Estimates, from a fitted model

For each compound: ML-estimated band gap [electron-volts]; ML-estimated thermal conductivity [W m⁻¹ K⁻¹]; ML-estimated Debye temperature [K]
HgRb$_{2}$Se$_{2}$ | 2.6, 0.69, 130
TlCu$_{4}$S$_{2.7}$Se$_{0.3}$ | 1.1, 1.14, 190
HgTeO | 1.7, 1.11, 140
CsSnCl$_{0.33}$Br$_{2.67}$ | 1.9, 0.476, 140
CeNdTe3 | 0.71, 0.81, 190
Ta$_{1.2}$Nb$_{0.8}$Pt$_{3}$S$_{8}$ (Pbam) | 0.9, 3.77, 210
Mg$_{0.1}$Ni$_{0.9}$O | 3.9, 13.8, 620
NaSbP$_{2}$Se$_{6}$ | 1.9, 0.95, 170
K$_{2}$AgSn$_{0.7}$Ge$_{0.3}$Se$_{4}$ | 1.8, 0.481, 170
Cd$_{3}$Cs$_{2}$Se$_{4}$ | 2.7, 0.65, 150
LuIn$_{3}$O$_{6}$ | 3.3, 9.0, 410
Mn0.95Sn0.05Cd4Te5 | 1.7, 1.75, 150
NaB$_{5}$Pb$_{0.7}$Ba$_{0.3}$O$_{9}$ | 3.5, 2.22, 400
CsPb$_{2}$Cl$_{2.6}$Br$_{2.4}$ | 4.0, 0.324, 120
Fe$_{2}$Li$_{2}$SiS$_{6}$ | 1.7, 2.42, 320
As4EuS7 | 1.5, 1.10, 220
Cu2.207Hg1.045Sn1.002S3.96O0.04 | 0.9, 1.55, 240
MnSc4Cu3O12 | 1.2, 4.18, 540
Nd$_{8}$As$_{2}$Se$_{15}$ | 1.4, 0.77, 250
La$_{0.4}$Bi$_{1.6}$S$_{3}$ | 0.9, 0.64, 220
AlCa$_{2}$SbO$_{6}$ | 4.7, 4.27, 660
Eu0.83Ba0.17O | 1.2, 1.79, 330
CeGdBO$_{5}$ | 3.5, 3.26, 420
As$_{2}$Br$_{4}$CuGa | 2.3, 1.26, 160